Surrogate-model predictions

With ML-estimated r2SCAN+rVV10, we obtain for cubic YH2(111) on a rhombohedral AgScO2(01-12) substrate (remark: this method failed a lab check: work of separation) a work of separation (WoS) of 1.36 J/m².
Calculations on rhombohedral Ba2BiSbO6(11-20) on a hexagonal SrAs(10-10) substrate with ML-estimated r2SCAN+rVV10 yield a work of separation (WoS) of 1.38 J/m².
Calculations on orthorhombic YSi(010) on a hexagonal NiSb(10-11) substrate with ML-estimated r2SCAN+rVV10 yield a work of separation (WoS) of 3.2 J/m².
With ML-estimated r2SCAN+rVV10, we obtain for cubic LuPd(111) on a monoclinic TiS3(001) substrate (remark: this method failed a lab check: work of separation) a work of separation (WoS) of 2.07 J/m².
Calculations on TiSi2(001) [Fddd] on a rhombohedral Sb2Te2Se(0001) substrate with ML-estimated r2SCAN+rVV10 (remark: this method failed a lab check: work of separation) yield a work of separation (WoS) of 0.74 J/m².
With ML-estimated r2SCAN+rVV10, we obtain for hexagonal Ni3N(0001) on a tetragonal PrSF(001) substrate (remark: this method failed a lab check: work of separation) a work of separation (WoS) of 2.03 J/m².
Calculations on fcc Cu(110) on an orthorhombic Zn2SnO4(100) [spinel (110)] substrate with ML-estimated r2SCAN+rVV10 (remark: this method failed a lab check: work of separation) yield a work of separation (WoS) of 1.8 J/m².
With ML-estimated r2SCAN+rVV10, we obtain for β-KBiS2(10-14) on a cubic GeTe(100) substrate a work of separation (WoS) of 0.66 J/m².